ML-r2SCAN meta-GGA predicts that RhPtGa2 [No. 123] has a permittivity at 633 nm (ε2) of 12.4.

ML-r2SCAN+rVV10 predicts that Ba2Ag4SnBi3 [No. 115] has a permittivity at 633 nm (ε2) of 12.1.

ML-r2SCAN meta-GGA predicts that Hf5Mg5Ta6Ti5Ru9 [No. 99] has a permittivity at 633 nm (ε2) of 28.1.

ML-r2SCAN meta-GGA predicts that Ca2CoGa6 [No. 225] has a permittivity at 633 nm (ε2) of 23.7.

ML-r2SCAN meta-GGA predicts that Y8CO4Br3 [R-3m] has a permittivity at 633 nm (ε2) of 9.5.

ML-r2SCAN meta-GGA gives Ca5P2Zn2 [Cmce] a permittivity at 633 nm (ε2) of 7.1.

ML-r2SCAN meta-GGA gives La3Ag2Ga [No. 164] a permittivity at 633 nm (ε2) of 17.7.

ML-r2SCAN meta-GGA predicts that Si7Ge4BPt28 [No. 139] has a permittivity at 633 nm (ε2) of 30.6.

ML-r2SCAN meta-GGA gives Ti3In2Cu [P21] a permittivity at 633 nm (ε2) of 19.0.

ML-r2SCAN meta-GGA gives RhZn [No. 62] a permittivity at 633 nm (ε2) of 23.2.

ML-r2SCAN meta-GGA gives Sr2CeGa4Si3 [No. 115] a permittivity at 633 nm (ε2) of 19.4.

ML-r2SCAN meta-GGA gives FeTe [No. 129] a permittivity at 633 nm (ε2) of 15.5.

ML-r2SCAN meta-GGA predicts that TaVSi3Sn [No. 65] has a permittivity at 633 nm (ε2) of 23.5.

ML-r2SCAN meta-GGA gives SrLaCuGe [No. 216] a permittivity at 633 nm (ε2) of 19.3.

ML-r2SCAN meta-GGA predicts that CaRhPd2Zn4 [No. 166] has a permittivity at 633 nm (ε2) of 15.9.

ML-r2SCAN meta-GGA predicts that MoPdGe2 [No. 62] has a permittivity at 633 nm (ε2) of 19.8.

ML-r2SCAN meta-GGA predicts that SrRhP2 [No. 63] has a permittivity at 633 nm (ε2) of 10.9.

ML-r2SCAN+rVV10 gives Ca5Zn2Cl2 [No. 12] a permittivity at 633 nm (ε2) of 7.3.

ML-r2SCAN meta-GGA gives CaHf4Mg5Si12Mo2 [No. 187] a permittivity at 633 nm (ε2) of 21.1.

ML-r2SCAN meta-GGA gives CaCu2Zn2 [I4/mmm] a permittivity at 633 nm (ε2) of 9.2.

ML-r2SCAN meta-GGA gives Lu2LiSe [Cmcm] a permittivity at 633 nm (ε2) of 11.2.

ML-r2SCAN meta-GGA gives Hf2NbPb [No. 123] a permittivity at 633 nm (ε2) of 21.4.

ML-r2SCAN+rVV10 gives BaPdTe2 [No. 122] a permittivity at 633 nm (ε2) of 6.7.

ML-r2SCAN meta-GGA predicts that Zr6In5Al [No. 71] has a permittivity at 633 nm (ε2) of 16.4.

ML-r2SCAN meta-GGA gives Nb3Rh4 [I4/mmm] a permittivity at 633 nm (ε2) of 34.1.

ML-r2SCAN meta-GGA gives La2MgPd3P4 [No. 115] a permittivity at 633 nm (ε2) of 12.1.

ML-r2SCAN meta-GGA predicts that ErNi4Cd [No. 216] has a permittivity at 633 nm (ε2) of 18.5.

ML-r2SCAN+rVV10 gives Cs2Rb2BiSF2 [No. 139] a permittivity at 633 nm (ε2) of 0.4.

ML-r2SCAN meta-GGA gives Ca6Er2Pd9Rh3Au2 [No. 69] a permittivity at 633 nm (ε2) of 18.1.

ML-r2SCAN meta-GGA gives PaTaRu2O8 [No. 109] a permittivity at 633 nm (ε2) of 3.2.

ML-r2SCAN meta-GGA gives AgMo6S8 Chevrel phase a permittivity at 633 nm (ε2) of 10.6.

ML-r2SCAN meta-GGA predicts that Zr12Zn2Co4Sn3 [No. 88] has a permittivity at 633 nm (ε2) of 20.9.